Throughout this document, values are a machine-learned model's estimates of what the named functional would produce, not calculations or measurements. Some random noise has been added.

The ML-estimated HSE06 functional places the neutral-state binding energy for the Nb_i defect in the first coordination shell of an interstitial W atom in CdTe at 3.5 eV.
As for the Cu_i defect and Sb on the Sn sublattice in adjacent positions in the litharge-type SnO lattice, the defect binding energy (pair and separate parts all uncharged, positive means bound) with ML-estimated HSE06 comes out at 0.2 eV.
Here the binding energy for an interstitial Cl atom adjacent to one Sc atom in place of a host Y atom in bixbyite Y2O3 (remark: all defects neutral) is given by ML-estimated HSE06 as 1.0 eV.
Method: ML-estimated HSE06; property: pair binding energy (energy of the isolated neutral defects minus that of the neutral pair); structure: F on the O sublattice and one Ba atom in place of a host Ga atom side by side in β-Ga2O3; value: 4.04 eV.
When a vacancy left by a missing As atom and Hf on the Ga sublattice on neighbouring sites in zinc-blende GaAs (remark: all defects neutral) is treated with ML-estimated HSE06, the binding energy is 1.6 eV.
Property: association energy (energy released on pairing, with all species neutral); system: a pair of adjacent defects in In0.5Ga0.5As, with In and Ga in alternate (001) planes (the real alloy is mostly random) comprising one C atom in an interstitial position and a single Li atom replacing Ga; ML-estimated HSE06 value: 0.98 eV.
Density functional theory with ML-estimated HSE06 puts the defect binding energy (pair and separate parts all uncharged, positive means bound) for the first-neighbour pair formed by a single Sc atom replacing Zn and one S atom in place of a host Te atom in zinc-blende ZnTe at 0.85 eV.
